# Values estimated by a neural network for materials that may not exist (not simulated directly)

HfPr₂P₂F₄ (Cc) | ML-r2SCAN meta-GGA | high-frequency dielectric constant ε∞ 7.98